{"compound": "RuAl(100) on a MgSiAs2(100) substrate", "method": "ML-r2SCAN+rVV10 with HSE06 band edges", "remark": "this method failed a lab check", "electron barrier [eV]": 0.85}